Estimated by a model fitted to DFT

We ran surrogate r²SCAN+rVV10 on Ni3Ge(110)/titanium(10-10) and found that its ideal work of separation is 5.12 J/m^2.

When Ga(010) on N-ended TaN(10−12) (tungsten carbide structure) is calculated with surrogate r²SCAN+rVV10 (remark: this method has passed no lab check, and failed one on pairs that react), the ideal work of separation is 1.77 J/m^2.

When P63/mmc Tl(10-11) on P63/m Nb3Se4(10-10) is calculated with surrogate r²SCAN+rVV10, the ideal work of separation is 1.02 J/m^2.

We ran surrogate r²SCAN+rVV10 on diniobium carbide (100)/LiC(112) (remark: this method failed a lab check: work of separation) and found that its ideal work of separation is 1.96 J/m^2.

We ran surrogate r²SCAN+rVV10 on Fm-3m LiBr(100) on I41/amd SrCu2O2(101) and found that its ideal work of separation is 0.53 J/m^2.

When Ta6S(001)/scandium tantalate (010) is calculated with surrogate r²SCAN+rVV10 (remark: this method failed a lab check: work of separation), the ideal work of separation is 1.89 J/m^2.

When potassium aurate (001)/trigonal silica(01-11) is calculated with surrogate r²SCAN+rVV10, the ideal work of separation is 0.7 J/m^2.

We ran surrogate r²SCAN+rVV10 on Cu3Sn(100)/YIr2(111) and found that its ideal work of separation is 3.28 J/m^2.

When nickel disilicide (111)/sodium phosphide (0001) is calculated with surrogate r²SCAN+rVV10 (remark: this method failed a lab check: work of separation), the ideal work of separation is 0.84 J/m^2.

We ran surrogate r²SCAN+rVV10 on tungsten carbide (10-11)/yttrium monosilicide (001) and found that its ideal work of separation is 2.89 J/m^2.

When Cmcm NiB(110) on Fd-3m ScNi2(111) is calculated with surrogate r²SCAN+rVV10, the ideal work of separation is 3.89 J/m^2.

When zirconium nitride (100)/tetragonal yttrium disilicide (001) is calculated with surrogate r²SCAN+rVV10, the ideal work of separation is 1.86 J/m^2.

We ran surrogate r²SCAN+rVV10 on Fm-3m NaCl(110) on R3c BiAlO3(11-20) and found that its ideal work of separation is 1 J/m^2.

When osmium(10-11)/aluminum fluoride (0001) is calculated with surrogate r²SCAN+rVV10 (remark: this method failed a lab check: work of separation), the ideal work of separation is 0.54 J/m^2.

We ran surrogate r²SCAN+rVV10 on pentatantalum trisilicide (211)/trimolybdenum silicide (100) and found that its ideal work of separation is 4.46 J/m^2.

We ran surrogate r²SCAN+rVV10 on tantalum disilicide (10-10)/Gd2BiO2(001) and found that its ideal work of separation is 2.9 J/m^2.

We ran surrogate r²SCAN+rVV10 on Zr3Te(100)/hexagonal copper aluminum oxide (10-10) (remark: this method failed a lab check: work of separation) and found that its ideal work of separation is 1.78 J/m^2.

We ran surrogate r²SCAN+rVV10 on Ba2NF(10-14)/aluminum arsenide (110) and found that its ideal work of separation is 0.9 J/m^2.

We ran surrogate r²SCAN+rVV10 on P4/mmm NbRu(111) on I4/mmm MoSi2(001) and found that its ideal work of separation is 4.74 J/m^2.

When the strontium(001)/zirconia(100) (polar orthorhombic hafnia structure) interface is calculated with surrogate r²SCAN+rVV10 (remark: this method failed a lab check: a work of adhesion's change between two substrates), the ideal work of separation is 1.39 J/m^2.

When the scandium(0001)/osmium dioxide (110) (rutile type) interface is calculated with surrogate r²SCAN+rVV10 (remark: this method has passed no lab check, and failed one on pairs that react), the ideal work of separation is 5.63 J/m^2.

When the palladium(111)/lanthanum aluminate (10−14) (rhombohedral perovskite type) interface is calculated with surrogate r²SCAN+rVV10 (remark: this method failed a lab check: a work of adhesion's change between two substrates), the ideal work of separation is 1.35 J/m^2.

We ran surrogate r²SCAN+rVV10 on praseodymium dihydride (111)/β-W(111) and found that its ideal work of separation is 3.23 J/m^2.

We ran surrogate r²SCAN+rVV10 on zinc(0001)/holmium(0001) and found that its ideal work of separation is 2.35 J/m^2.